# Values estimated by a neural network for materials that may not exist (not simulated directly)

ML-DFT-r2SCAN run on Ru₃Ga/amorphous Al₂O₃ interface, interfacial oxygen 7 nm⁻² (remark: a learned potential made the glass; this method failed a lab check) finished: effective gate work function φm,eff = 5.68 eV
ML-r²SCAN+rVV10 run on amorphous As21Bi30Sb29Te20 (remark: a learned potential made the glass) finished: gravimetric density = 6.54 g/cc